Rough figures, taken from calculations and perturbed at random

We ran approximate HSE06 on a nitrogen-for-oxygen substitution complexed with a missing oxygen atom in monoclinic hafnium oxide and found that its pair binding energy for neutral pair from neutral constituents (positive if bound) is 2.86 eV.